# Values estimated by a neural network

Q: What does ML-RPBE give for a (131)-oriented surface of Pd5Sb (Cmmm, No. 65)?
A: The RPBE-calculated sulfur adsorption energy ΔE_S* is -1.06 eV.

Task: estimate the ML-r2SCAN with HSE06 band edges result for VNi3 on GaAs(001) (remark: this method failed a lab check).
Answer: n-type Schottky barrier height 0.68 eV

Task: estimate the ML-DFT-r2SCAN result for Ac2Te3 (R-3m, No. 166).
Answer: r2SCAN high-frequency relative permittivity 6.76

Q: What does ML-DFT-r2SCAN give for a (111)-oriented surface of Li2Se (dilithium selenide) (Fm-3m, No. 225)?
A: The IP is 4.72 eV.

Q: What does ML-DFT-r2SCAN give for LaTi4Si (C2/m, No. 12)?
A: The estimated band-gap energy is 0.00 eV.

Q: What does ML-r2SCAN+rVV10 with HSE06 band edges give for a vacancy on the As sublattice (V_As) in Ba3SmMg3As3P6 (Cmce, No. 64) (in the growth limit that most favours this defect) (remark: further charges may be stable)?
A: The defect formation energy with E_F halfway between the VBM and CBM is 1.05 eV.

Task: estimate the ML-r2SCAN with hybrid band edges result for amorphous SrO on InSb (remark: a learned potential made the glass; this method failed a lab check).
Answer: ΔE_c (SrO relative to InSb) 2.24 eV

Task: estimate the ML-r2SCAN+rVV10 result for Rh2Se (Cmcm, No. 63).
Answer: modulus of rigidity 35.7 GPa